Estimated by a model fitted to DFT

monoclinic ordered Hf0.5Zr0.5O2 (Pc, No. 7), pair made of a magnesium dopant on a zirconium site and the lithium interstitial (Mg_Zr–Li_i), an ordered alloy
functional: ML-predicted HSE06
remark: shallow levels aren't counted
(+1/−1) defect level above the top of the valence band: 0.95 eV

monoclinic hafnium oxide (P21/c, No. 14), pair made of a lithium dopant on a hafnium site and a tantalum dopant on a hafnium site (Li_Hf–Ta_Hf)
functional: estimated HSE06
remark: shallow levels aren't counted
(+1/0) defect level above the top of the valence band: 0.93 eV

4H-silicon carbide, pair made of a boron dopant on a silicon site and a magnesium dopant on a silicon site (B_Si–Mg_Si)
functional: surrogate HSE06
remark: shallow levels aren't counted
(+1/0) defect level above the top of the valence band: 0.13 eV

alpha-alumina, pair made of an iron dopant on an aluminum site and a vacant oxygen site (Fe_Al–Va_O)
functional: ML-estimated HSE06
remark: shallow levels aren't counted
(−2/−3) defect level above the top of the valence band: 7.82 eV

m-zirconia, pair made of a boron dopant on a zirconium site and a gallium dopant on an oxygen site (B_Zr–Ga_O)
functional: ML-predicted HSE06
remark: shallow levels aren't counted
(0/−1) defect level above the top of the valence band: 3.55 eV